Neural-network predictions for materials that may not exist:

Ba0.9Lu0.1O1.05 in contact with ML WSe2; ML-r2SCAN with hybrid band edges (remark: a learned potential made the glass; this method failed a lab check); CBO (insulator relative to the semiconductor) 2.34 eV
Al0.5Ga0.5O1.09N0.27 in contact with Ge; ML-r2SCAN with hybrid band edges (remark: a learned potential made the glass; this method failed a lab check); CBO (insulator relative to the semiconductor) 1.17 eV
amorphous Si1O1.22N0.52 on Ga2AsSb; ML-r2SCAN with hybrid band edges (remark: a learned potential made the glass; this method failed a lab check); CBO (insulator relative to the semiconductor) 3.65 eV
Si0.9Ge0.1O2 in contact with InGaP2; ML-r2SCAN with hybrid band edges (remark: a learned potential made the glass; this method failed a lab check); CBO (insulator relative to the semiconductor) 3.41 eV